ScTe (space group Fm-3m), Te migration by the vacancy mechanism, path: the easiest by ML-r²SCAN on a learned potential's paths => migration barrier 1.30 eV
non-crystalline Si-Zr-O-N (cation ratio Si:Zr = 80:20, N/(N+O) = 0.31) by ML-r²SCAN+rVV10 (remark: a learned potential made the glass) => density 3.13 g/cm³
BaMgBiF (space group P4/nmm), Rb on Ba's site by an ML model of the study of a defect (r²SCAN+rVV10, against HSE06's band edges) (remark: further charges may be stable) => defect's formation energy in mid-gap, under the growth that favours it 0.31 eV
Pd(111) on TiSi2(010) (C49 type) by ML-r²SCAN+rVV10 (remark: this method failed a lab check) => work of separation 4.34 J/m²
amorphous Co59B27Hf14 by ML-r2SCAN (remark: a learned potential made the glass) => formation energy -0.16 eV/atom
V2RuRe (space group Fm-3m), (111) surface by ML-r2SCAN => work function 4.04 eV
I-4 Zr3Te(110) on Fm-3m MgS(100) by ML-r²SCAN+rVV10 (remark: this method failed a lab check) => work of separation 1.58 J/m²
interface of AlP with AlGaAs (Al fraction 0.5625), (001) orientation, at the in-plane lattice constant of GaP by ML-HSE06 + SOC (remark: this method failed a lab check) => electron barrier from the first layer into the second 0.35 eV